Estimated by a model fitted to DFT

Within surrogate HSE06, Sc on Hf's site next to interstitial Ni in HfO2 (Pca21) (remark: shallow levels aren't counted) is found to have a transition level above valence band (0/-1) of 3.49 eV.
Within ML-HSE06, a lithium–chlorine defect pair (Li_{i}–Cl_{Si}) in diamond cubic Si (remark: shallow levels aren't counted) is found to have a transition level above valence band (+2/+1) of 0.5 eV.